Estimated by a model fitted to DFT

surrogate r2SCAN meta-GGA run on rhombohedral YOF, migration of the B_Y–V_Y pair, charge state -3 finished: migration barrier = 2.33 eV
surrogate r2SCAN meta-GGA run on cuprite Cu2O, migration of the Pt interstitial, charge state +1 finished: migration barrier = 0.53 eV
ML-predicted r2SCAN meta-GGA run on GaN, migration of the Cr interstitial, charge state 0 finished: migration barrier = 1.97 eV
surrogate HSE06 hybrid DFT run on ZnTe, migration of the vanadium interstitial, charge state +2 finished: migration barrier = 1.32 eV
ML-r2SCAN meta-GGA run on 4H-SiC, migration of the Cr interstitial, charge state +3 finished: migration barrier = 3 eV
ML-predicted r2SCAN meta-GGA run on YF3 (space group Pnma), Se migration by the interstitial mechanism, orthorhombic, charge -2 finished: migration barrier = 1.09 eV
surrogate r2SCAN meta-GGA run on fluorite-type CaF2, migration of the Cl_F–V_F pair, charge state +1 finished: migration barrier = 1.63 eV
estimated r2SCAN meta-GGA run on GaAs, migration of the Re_Ga–V_Ga pair, charge state -1 finished: migration barrier = 2.47 eV
ML-r2SCAN meta-GGA run on rutile GeO2, migration of the Sb interstitial, charge state +5 finished: migration barrier = 1.92 eV
estimated r2SCAN meta-GGA run on Y2O3 (space group Ia-3), S migration by the interstitial mechanism, bixbyite, charge -2 finished: migration barrier = 1.73 eV
ML-r2SCAN meta-GGA run on MgO, migration of the Re_Mg–V_Mg pair, charge state +1 finished: migration barrier = 3.43 eV
surrogate r2SCAN meta-GGA run on tetragonal ZrO2, migration of the N interstitial, charge state -1 finished: migration barrier = 1.12 eV
estimated r2SCAN meta-GGA run on bulk 2H-WS2, migration of the Mo interstitial, charge state +2 finished: migration barrier = 1.27 eV
surrogate r2SCAN meta-GGA run on rhombohedral LiTaO3, migration of the S interstitial, charge state +2 finished: migration barrier = 1.31 eV